These notes report only estimates from a machine-learned model of what the named methods would give, not calculations or measurements. Some random noise has been added.

Applied to Ag on Ge's site next to interstitial Co in zinc-blende SiGe (F-43m, an ordered alloy), ML-HSE06 hybrid DFT gives the binding energy (positive if they attract) (between neutral defects) as about 1.3 eV.
What does ML-HSE06 hybrid DFT give for the complex binding energy for neutral pair from neutral constituents (positive means attraction) of a complex of a Li interstitial and a N interstitial in diamond cubic Si (Fd3̄m)? 1.6 eV.
For reference, the ML-r2SCAN meta-GGA best-site segregation energy (interface minus semiconductor interior) for the HfGe/Si(100) interface with the Cl interstitial (remark: an idealized interface) is -2.9 eV.
When a Sb–Ta defect pair (Sb_Se–Ta_i) in 2H-tungsten(IV) selenide is treated with ML-HSE06 hybrid DFT, the binding energy (positive if they attract) (between neutral defects) is 1.4 eV.
ML-HSE06 hybrid DFT complex binding energy (energy cost of separating the pair) for neutral pair from neutral constituents for Fe on Zn's site next to interstitial Co in InGaZnO4 (P2/m, an ordered alloy): about 0.6 eV.
We consider Mo(110) on ScB2(10-11) (aluminium diboride type) with an amount of B equivalent to 1/3 ML trapped beneath the film (remark: not checked against measurements), for which the ML-r2SCAN meta-GGA work of separation is 4.2 J m⁻².
This section concerns B at an interstitial site at the interface of Li on Ge(100) (remark: an idealized interface), whose minimum segregation energy (interface minus semiconductor interior, at the most favourable site) in ML-r2SCAN meta-GGA is -3.08 eV.
The ML-r2SCAN meta-GGA value of the relaxed interfacial work of separation for Nb(110) deposited over an amount of S equivalent to 1/4 ML on Pb-terminated PbTiO3(100) (tetragonal perovskite type) (remark: not checked against measurements) is about 0.2 J m⁻².
Note on a Sr–B defect pair (Sr_Si–B_i) in Si: association energy (neutral defects, positive if bound) with ML-HSE06 hybrid DFT is 3.5 eV.
With exchange and correlation described by ML-r2SCAN+rVV10, the interfacial work of separation (both surfaces relaxed, impurity retained by the one that binds it more strongly) for Si-terminated Ti3SiC2(0001) (312 MAX type) coated with NiAl(110), with B impurities at 1.3e15 cm⁻² at the boundary (remark: this method has passed no lab check, and failed one on pairs that react) is 2.17 J m⁻².
The segregation energy (negative when the best interface site is more stable than a site inside the semiconductor) that ML-r2SCAN meta-GGA assigns to B on the Ge sublattice at the plane of contact between Ru2Si (Co2Si type) and Ge(110) (remark: an idealized interface) is about -0.3 eV.
